a film of RuGa on β-Ga2O3(100) was studied in ML-r2SCAN with HSE06 band edges (remark: this method failed a lab check), where its Schottky barrier height for electrons equals 0.4 eV.
Ir2Si on ZnO(0001) was studied in ML-r2SCAN with HSE06 band edges (remark: this method failed a lab check), where its Schottky barrier height for electrons equals -0.6 eV.
Within ML-r2SCAN with HSE06 band edges, a film of YH2 on F-terminated diamond(001) (remark: this method failed a lab check) is found to have a Schottky barrier height for electrons of 0.4 eV.
a film of Ni3Sb on CdS(10-10) was studied in ML-r2SCAN with HSE06 band edges (remark: this method failed a lab check), where its Schottky barrier height for electrons equals 0.3 eV.
Within ML-r2SCAN with HSE06 band edges, a film of YAu on GaP(110) (remark: this method failed a lab check) is found to have a Schottky barrier height for electrons of 1.0 eV.
Within ML-r2SCAN with HSE06 band edges, a film of TiZn2 on CdTe(001) (remark: this method failed a lab check) is found to have a Schottky barrier height for electrons of 0.4 eV.
a film of YPb2 on Si(110), with Ge segregated at the interface was studied in ML-r2SCAN with HSE06 band edges (remark: this method failed a lab check), where its Schottky barrier height for electrons equals 0.5 eV.
HfRh on O-terminated diamond(001) was studied in ML-r2SCAN with HSE06 band edges (remark: this method failed a lab check), where its Schottky barrier height for electrons equals 3.2 eV.